Surrogate-model predictions

| crystal | theory | remark | result |
|---|---|---|---|
| Pm-3m TiRu(110) on Pm-3m BaSnO3(110) | surrogate r2SCAN+rVV10 | this method failed a lab check: work of separation | ideal work of separation (W<sub>sep</sub>) 3.2 J m-2 |
| La<sub>2</sub>Zr<sub>2</sub>O<sub>7</sub> (110)/Sc<sub>2</sub>Se<sub>3</sub> (001) stack | surrogate r2SCAN+rVV10 | - | ideal work of separation (W<sub>sep</sub>) 0.73 J m-2 |
| Cu(001) on MgF2(100) (rutile structure) | surrogate r2SCAN+rVV10 | this method failed a lab check: a work of adhesion's change between two substrates | separation work 0.36 J m-2 |
| ZrTe<sub>2</sub> (0001)/TaAs (103) stack | surrogate r2SCAN+rVV10 | - | ideal work of separation (W<sub>sep</sub>) 0.42 J m-2 |
| AgGaTe<sub>2</sub> (101)/TmNiSb (110) stack | surrogate r2SCAN+rVV10 | - | ideal work of separation (W<sub>sep</sub>) 1.32 J m-2 |
| NbSi<sub>2</sub> (10-10)/HfTe<sub>2</sub> (0001) stack | surrogate r2SCAN+rVV10 | - | ideal work of separation (W<sub>sep</sub>) 1.12 J m-2 |
| ZrB<sub>12</sub> (100)/K<sub>2</sub>Se<sub>3</sub> (010) stack | surrogate r2SCAN+rVV10 | this method failed a lab check: work of separation | ideal work of separation (W<sub>sep</sub>) 2.09 J m-2 |
| OsAl<sub>2</sub> (001)/ferroelectric orthorhombic ZrO<sub>2</sub> (100) stack | surrogate r2SCAN+rVV10 | - | ideal work of separation (W<sub>sep</sub>) 2 J m-2 |
| AcCl<sub>3</sub> (10-10)/LiC (112) stack | surrogate r2SCAN+rVV10 | - | ideal work of separation (W<sub>sep</sub>) 0.36 J m-2 |
| ZrRu (100)/Al (111) stack | surrogate r2SCAN+rVV10 | - | ideal work of separation (W<sub>sep</sub>) 4.99 J m-2 |
| Rh (111) on a NbN (001) substrate | surrogate r2SCAN+rVV10 | this method has passed no lab check, and failed one on pairs that react | separation work 3.73 J m-2 |
| fcc Co (110)/ScN (100) stack | surrogate r2SCAN+rVV10 | this method failed a lab check: work of separation | ideal work of separation (W<sub>sep</sub>) 1.7 J m-2 |
| CoAl (110) on a W<sub>2</sub>C (101) substrate | surrogate r2SCAN+rVV10 | this method has passed no lab check, and failed one on pairs that react | separation work 3.74 J m-2 |
| I41md NbP(103) on P63/mmc Co(0001) | surrogate r2SCAN+rVV10 | - | ideal work of separation (W<sub>sep</sub>) 3.66 J m-2 |
| CoPt (001)/Ru (0001) stack | surrogate r2SCAN+rVV10 | - | ideal work of separation (W<sub>sep</sub>) 4.88 J m-2 |
| Im-3m Cr(111) on Pm-3m LaPd3(100) | surrogate r2SCAN+rVV10 | - | ideal work of separation (W<sub>sep</sub>) 3.95 J m-2 |
| PdHg (101)/CaPdF<sub>6</sub> (11-20) stack | surrogate r2SCAN+rVV10 | this method failed a lab check: work of separation | ideal work of separation (W<sub>sep</sub>) 0.98 J m-2 |
| tetragonal GeO<sub>2</sub> (100)/AuI (001) stack | surrogate r2SCAN+rVV10 | - | ideal work of separation (W<sub>sep</sub>) 0.21 J m-2 |
| Pd<sub>3</sub>S (001)/ZnSnF<sub>6</sub> (01-12) stack | surrogate r2SCAN+rVV10 | this method failed a lab check: work of separation | ideal work of separation (W<sub>sep</sub>) 0.54 J m-2 |
| CaAgAs (10-10)/hexagonal CdS (0001)B stack | surrogate r2SCAN+rVV10 | - | ideal work of separation (W<sub>sep</sub>) 1.35 J m-2 |
| fcc Co (111)/SnO<sub>2</sub> (101) stack | surrogate r2SCAN+rVV10 | this method failed a lab check: work of separation | ideal work of separation (W<sub>sep</sub>) 2.35 J m-2 |
| YGa<sub>2</sub> (11-20)/PtTe<sub>2</sub> (0001) stack | surrogate r2SCAN+rVV10 | - | ideal work of separation (W<sub>sep</sub>) 1.13 J m-2 |
| ZrMo<sub>2</sub> (111)/DyH<sub>2</sub> (111) stack | surrogate r2SCAN+rVV10 | - | ideal work of separation (W<sub>sep</sub>) 2.7 J m-2 |
| TlCl (110)/Y<sub>2</sub>O<sub>3</sub> (110) stack | surrogate r2SCAN+rVV10 | - | ideal work of separation (W<sub>sep</sub>) 1.08 J m-2 |
| MgAu (100)/TiAl<sub>3</sub> (001) stack | surrogate r2SCAN+rVV10 | - | ideal work of separation (W<sub>sep</sub>) 2.81 J m-2 |
| Pnnm PtGe2(010) on Fd-3m SrPd2(110) | surrogate r2SCAN+rVV10 | - | ideal work of separation (W<sub>sep</sub>) 2.33 J m-2 |
| YRh<sub>2</sub> (110)/TaN (11-20) [P-6m2] stack | surrogate r2SCAN+rVV10 | - | ideal work of separation (W<sub>sep</sub>) 3.81 J m-2 |
| Ti<sub>3</sub>O (0001)/TiW (111) [bcc (111)] stack | surrogate r2SCAN+rVV10 | - | ideal work of separation (W<sub>sep</sub>) 4.72 J m-2 |
| Rh (110)/Ru<sub>5</sub>Si<sub>3</sub> (110) stack | surrogate r2SCAN+rVV10 | - | ideal work of separation (W<sub>sep</sub>) 4.93 J m-2 |
| MgAu (110)/RuO<sub>2</sub> (100) stack | surrogate r2SCAN+rVV10 | - | ideal work of separation (W<sub>sep</sub>) 2.49 J m-2 |
| NbB<sub>2</sub> (10-11)/LiI (110) stack | surrogate r2SCAN+rVV10 | this method failed a lab check: work of separation | ideal work of separation (W<sub>sep</sub>) 0.61 J m-2 |
| K (110)/Sr<sub>2</sub>ZnN<sub>2</sub> (110) stack | surrogate r2SCAN+rVV10 | this method failed a lab check: work of separation | ideal work of separation (W<sub>sep</sub>) 0.44 J m-2 |